# A fitted model's guesses (not simulated directly)

When a Mg dopant on an O site in double perovskite Sr₂YSbO₆ is calculated with ML-r²SCAN with HSE06 band edges (remark: further charges may be stable), the transition level above valence band (0/-1) is 4.5 eV. When a missing Na atom in Na₂AgP [Cmcm, #63] is calculated with ML-r²SCAN+rVV10 with HSE06 band edges (remark: further charges may be stable), the transition level above valence band (0/-1) is 0.0 eV. We ran ML-DD-RSH-CAM on a K dopant on a Ba site in Ba₂Lu₂O₅ [C2/m, #12] (remark: further charges may be stable) and found that its transition level above valence band (0/-1) is 1.7 eV. When a missing N atom in Cr₂(CN₂)N₂ [P3̄m1, #164] is calculated with ML-r²SCAN with HSE06 band edges (remark: further charges may be stable), the transition level above valence band (0/-1) is 1.5 eV. When a missing Ti atom in ordered Zr₀.₈₇₅Ti₀.₁₂₅O₂ [P1, #1] is calculated with ML-r²SCAN with HSE06 band edges (remark: further charges may be stable), the transition level above valence band (0/-1) is 1.7 eV. When interstitial Nb in Cu₃NbTe₄ [P4̄3m, #215] is calculated with ML-r²SCAN+rVV10 with HSE06 band edges (remark: further charges may be stable), the transition level above valence band (0/-1) is 1.3 eV. We ran ML-HSE06 on B vacancy in B3AlN4 [Cm] (remark: further charges may be stable) and found that its transition level above valence band (0/-1) is 1.4 eV. We ran ML-HSE06 on Li on Ge's site in Ag8Cd4GeSi3S16 [I-4m2] (remark: further charges may be stable) and found that its transition level above valence band (0/-1) is 0.5 eV. We ran ML-r²SCAN+rVV10 with HSE06 band edges on a B dopant on a Cd site in AgCd₂InS₄ [I4̄2m, #121] (remark: further charges may be stable) and found that its transition level above valence band (0/-1) is 2.0 eV. We ran ML-HSE06 on P on Se's site in Ge2SeS [Pmc21] (remark: further charges may be stable) and found that its transition level above valence band (0/-1) is 0.2 eV. When N on S's site in CuZnGaS3 [I212121] is calculated with ML-r²SCAN with HSE06 band edges (remark: further charges may be stable), the transition level above valence band (0/-1) is 0.5 eV. We ran ML-r²SCAN with HSE06 band edges on a Mg dopant on an O site in SrSi₂O₆ [C2/m, #12] (remark: further charges may be stable) and found that its transition level above valence band (0/-1) is 4.2 eV.